Estimates, from a fitted model

# ML-estimated in-plane lattice constant [Angstrom]; ML-estimated thermal conductivity [W/(m K)]; ML-estimated Debye temperature [K]
La₂ZnCdS₅ (I4/mcm) | 8.5 1.1 270
Yb1.86Co20.96Ti0.04Mg6 (Fm-3m) | 7.6 21 350
SrNI0.86Br0.14 (P4/nmm) | 6.20 1.2 180
Nb3AsS6 (P63/mcm) | 6.8 2.7 360
PdTe0.47Bi0.53 (P63/mmc) | 4.68 18 170
Ba₂NiO₂Cl₂ (I4/mmm) | 4.06 2.0 260
NaH0.9F0.1 (Fm-3m) | 5.82 5.7 500
Ni3Si2Te6 (P-31c) | 6.9 4.5 180